Approximate values: calculated results with some random noise added.

For As in place of Ge or Si at the interface of Si0.5Ge0.5 on Ge(001) (0.78×10¹⁴ per cm²) (remark: the alloy is an ordered stand-in), the segregation energy (from the interior of Si0.5Ge0.5) at the approximate r2SCAN level of theory is about 0.0 eV.
If you need the hole barrier for cubic Bi2Ir2O7 (100) on HfO2 (010) (Pbca) (remark: this method failed a lab check: a barrier's change between two metals on one substrate), approximate r2SCAN+rVV10 with HSE06 band edges gives about 2.22 eV.
This section concerns GaSe on ZrNBr (remark: this method failed a lab check: barrier for holes), whose hole barrier from the lower sheet into the upper in approximate r2SCAN+rVV10 with HSE06 band edges is -0.67 eV.
Checked the approximate r2SCAN+rVV10 with HSE06 band edges valence offset (film less substrate) for the rhombohedral Bi2Se3 (0001)/hexagonal CdSe (10-10) heterojunction and got about 0.3 eV.
According to approximate r2SCAN (Ansatz, on a learned potential's structure, mesh ang: 32), the segregation energy per defect for a Σ5(210) grain boundary in Cu with S at interstitial site 3 and substitutional C at the tight site (2-fold supercell) equals about -0.51 eV.
In the case of C on Si's site next to a vacancy of Ge in zinc-blende SiGe (F-43m, an ordered alloy) (remark: C_Si–v_Ge(0) can rearrange into a lower defect; C_Si(0) can rearrange into a lower defect; v_Ge(0) can rearrange into a lower defect), the binding energy (positive if they attract) (C_Si(0) + v_Ge(0) → C_Si–v_Ge(0)) from approximate r2SCAN is about 0.41 eV.
For the interface of AgNbO3 with BaHf0.5Ti0.5O3, strained to KNbO3 (001) (remark: this method failed a lab check: barrier for electrons), we find the approximate dielectric-dependent hybrid + spin-orbit coupling electron barrier from the first layer into the second to be about 1.11 eV.
The approximate HSE06 functional places the top of the highest hop in which the guest moves for S migration by the vacancy mechanism in Ga2O3 (C2/m, β-phase, on O's site, paired with a vacancy of O, charge 0) at about 3.11 eV.
The approximate r2SCAN+rVV10 with HSE06 band edges functional places the hole barrier from the lower sheet into the upper for MoSeS on SnSe2 (remark: this method failed a lab check: barrier for holes) at 0.0 eV.
Within the approximate r2SCAN approximation, the lowest energy found relative to the nearest pair (charge -3, 4.92 Å apart) for the lutetium-carbon pair (Lu_Hf–C_O) in baddeleyite-type HfO2 takes the value -0.45 eV.
With exchange and correlation described by approximate r2SCAN+rVV10 with HSE06 band edges, the hole barrier for P63/mmc Hf(0001) on P63mc CdS(0001)A (remark: this method failed a lab check: a barrier's change between two metals on one substrate) is about 2.27 eV.
The binding energy (positive if they attract) (between neutral defects) for the fluorine-germanium pair (F_i–Ge_Ga) in wurtzite GaN (P6_3mc) (remark: F_i can rearrange into a lower defect), according to approximate HSE06, is about 3.3 eV.
The shift of the electron barrier that approximate r2SCAN (VASP, unrelaxed) assigns to Se for Si in plane 4 (site 1, with 1 Ge and 3 Si as neighbours) at a contact of amorphous Ti0.33(Si,Ge)0.67 on Si0.5Ge0.5, sample 2 is about -1.18 eV.
